Estimates for ideal, clean interfaces

Within ML-r2SCAN+rVV10, orthorhombic CuTe(001) on tetragonal Gd₂BiO₂(001) is found to have an interface separation energy of 2.01 J/m^2. Within ML-r2SCAN+rVV10, cubic ScSb(100) on cubic NdSe(100) is found to have an interface separation energy of 1.44 J/m^2. Within ML-r2SCAN+rVV10, cubic LiF(100) on tetragonal FeF₂(001) is found to have an interface separation energy of 0.7 J/m^2. Within ML-r2SCAN+rVV10, hexagonal MoP(0001) on rhombohedral ZnPdF₆(0001) (remark: this method failed a lab check: work of separation) is found to have an interface separation energy of 4.9 J/m^2. Pnma FeB(110) on P63/mmc Mg(0001) was studied in ML-r2SCAN+rVV10, where its interface separation energy equals 1.77 J/m^2. rhombohedral PrAlO₃(01-12) on orthorhombic BaI₂(100) was studied in ML-r2SCAN+rVV10, where its interface separation energy equals 0.86 J/m^2. Within ML-r2SCAN+rVV10, Sc(0001) in contact with orthorhombic perovskite-structured SrHfO₃(001) (remark: this method failed a lab check: a work of adhesion's change between two substrates) is found to have a work of interfacial separation per unit area of 2.17 J/m^2. cubic TiW(100) [bcc (100)] on cubic TiN(100) was studied in ML-r2SCAN+rVV10, where its interface separation energy equals 2.38 J/m^2. Within ML-r2SCAN+rVV10, orthorhombic BaAg₂(011) on trigonal MgBe₂N₂(0001) (remark: this method failed a lab check: work of separation) is found to have an interface separation energy of 0.57 J/m^2. hexagonal ScB₂(10-11) on orthorhombic Ag₂SiO₃(011) was studied in ML-r2SCAN+rVV10 (remark: this method failed a lab check: work of separation), where its interface separation energy equals 2.2 J/m^2. Within ML-r2SCAN+rVV10, tetragonal SnO₂(101) on monoclinic TiS₃(001) is found to have an interface separation energy of 0.36 J/m^2. rhombohedral PdCoO₂(01-12) on hexagonal NaO(10-10) was studied in ML-r2SCAN+rVV10 (remark: this method failed a lab check: work of separation), where its interface separation energy equals 1.61 J/m^2. Within ML-r2SCAN+rVV10, Hf(0001) in contact with TiO₂(110) (rutile type) (remark: this method failed a lab check: a work of adhesion's change between two substrates) is found to have a work of interfacial separation per unit area of 3.16 J/m^2. Fd-3m ZrW2(110) on I4/mmm TiGa3(001) was studied in ML-r2SCAN+rVV10, where its interface separation energy equals 4.02 J/m^2. Within ML-r2SCAN+rVV10, tetragonal In(110) on cubic Nb(110) is found to have an interface separation energy of 2.63 J/m^2. cubic PbF₂(110) on trigonal Ge₃N₄(10-10) was studied in ML-r2SCAN+rVV10, where its interface separation energy equals 1.34 J/m^2. Within ML-r2SCAN+rVV10, hexagonal Sr(0001) on cubic LiI(111) (remark: this method failed a lab check: work of separation) is found to have an interface separation energy of 0.47 J/m^2. Within ML-r2SCAN+rVV10, Pm-3m Ba3SnO(111) on Fd-3m Si(111) (remark: this method failed a lab check: work of separation) is found to have an interface separation energy of 2.26 J/m^2. Pmmn Cu3Ge(100) on Pnma NiGe(001) was studied in ML-r2SCAN+rVV10, where its interface separation energy equals 2.3 J/m^2. Within ML-r2SCAN+rVV10, cubic Ir(100) on cubic SrF₂(111) (remark: this method failed a lab check: work of separation) is found to have an interface separation energy of 0.58 J/m^2. Within ML-r2SCAN+rVV10, hexagonal WC(10-11) on rhombohedral PtCoO₂(0001) is found to have an interface separation energy of 6.49 J/m^2. Within ML-r2SCAN+rVV10, orthorhombic CuSe₂(101) on orthorhombic BaCeO₃(010) (remark: this method failed a lab check: work of separation) is found to have an interface separation energy of 0.79 J/m^2. Within ML-r2SCAN+rVV10, cubic TiRu(100) on monoclinic TaSe₃(10-1) is found to have an interface separation energy of 2.84 J/m^2. Fm-3m Ir2P(111) on P4/mmm FePt(101) was studied in ML-r2SCAN+rVV10, where its interface separation energy equals 3.2 J/m^2. Within ML-r2SCAN+rVV10, cubic RuAl(100) on tetragonal CuGaS₂(110) (remark: this method failed a lab check: work of separation) is found to have an interface separation energy of 3.33 J/m^2. Within ML-r2SCAN+rVV10, Pm-3m LaZn(100) on P63/mmc MoS2(0001) (remark: this method failed a lab check: work of separation) is found to have an interface separation energy of 1.43 J/m^2. Within ML-r2SCAN+rVV10, orthorhombic ZrGe₂(010) on orthorhombic Cs₂Se₃(010) (remark: this method failed a lab check: work of separation) is found to have an interface separation energy of 0.36 J/m^2. Within ML-r2SCAN+rVV10, hexagonal Re(10-10) on tetragonal Zr₂Si(101) is found to have an interface separation energy of 4.29 J/m^2. cubic Ag(110) on rhombohedral KSmS₂(10-14) was studied in ML-r2SCAN+rVV10 (remark: this method failed a lab check: work of separation), where its interface separation energy equals 0.91 J/m^2. hexagonal Hf₅Al₃N(10-10) on monoclinic ZrMo₂O₈(001) was studied in ML-r2SCAN+rVV10 (remark: this method failed a lab check: work of separation), where its interface separation energy equals 2.68 J/m^2. Within ML-r2SCAN+rVV10, cubic PdAs₂(110) on cubic SnF₃(110) (remark: this method failed a lab check: work of separation) is found to have an interface separation energy of 0.55 J/m^2. Within ML-r2SCAN+rVV10, Fm-3m SnTe(100) on Pmn21 Te2SO7(010) is found to have an interface separation energy of 0.22 J/m^2.